A fitted model's guesses:

compound & space group & system & method & remark & result \\
\hline
NiRhP$_6$ & C2/m, #12 & - & ML-r2SCAN & - & bulk-to-shear modulus ratio 1.59 \\
Pd$_8$Mg$_{15}$SrK$_2$ & P2/c, #13 & - & ML-r2SCAN & - & bulk-to-shear modulus ratio 2.42 \\
AgSm(CO3)2 & C2/c & - & ML-r2SCAN & - & α$_h$ 10.9 \\
AlGaN$_2$(000$\bar{1}$) contacted by InBi & - & - & ML-r²SCAN with HSE06 band edges & this method failed a lab check & Schottky barrier to the valence band 1.47 eV \\
IrCs$_2$I$_6$ & P$\bar{3}$m1, #164 & - & ML-r2SCAN & - & valence band DOS mass 4.3 m_e \\
NbLiO$_3$ & R3c, #161 & - & ML-r2SCAN & - & maximum k_t² 27.46 % \\
MgTlCl$_2$F & P2$_1$/m, #11 & - & ML-r²SCAN with spin–orbit coupling & - & conduction-band spin-splitting coefficient α 0.0000 eV Å \\
K2Rb4Pt3C6 & P1 & at 300 K & ML-r2SCAN & - & percent 4-phonon contribution to τ⁻¹ of heat-carrying phonons 18.6 \\
Mg$_2$Y$_5$La$_5$As$_6$ & Fmmm, #69 & - & ML-r²SCAN+rVV10 & - & Debye temperature from the mean phonon frequency 260 K \\
Sn$_2$PtRuBa & I$\bar{4}$m2, #119 & - & ML-r2SCAN & - & universal elastic anisotropy (A$_U$) 0.72 \\
Ga$_8$Zn$_2$Fe$_3$ & P2/m, #10 & - & ML-r2SCAN & - & imaginary part of the dielectric constant due to interband transitions at 1.5 eV 27.0 \\
Hf3TiO8 & P-1 & Cr on Hf's site, in the growth that favours it most & ML-r²SCAN with HSE06 band edges & further charges may be stable & charge-state +2 formation energy (E$_F$ at the VB maximum) -1.25 eV \\
Hf5Mn2GaFe10Ru6 & Cmmm & - & ML-r2SCAN & - & magnon bandwidth 333 meV \\
Cu$_2$AlSbTe$_4$ & I$\bar{4}$2m, #121 & - & ML-r²SCANh & - & ρ$_{calc}$ 5.40 g/cm^3 \\
PuNdRa$_2$O$_6$ & P2$_1$/c, #14 & - & ML-r2SCAN & - & CB1–CB2 separation within the CBM spin channel 0.00 eV \\
H$_{33}$C$_{27}$Cl & Aem2, #39 & - & ML-r²SCAN with spin–orbit coupling & - & r2SCAN band gap with spin-orbit coupling 3.71 eV \\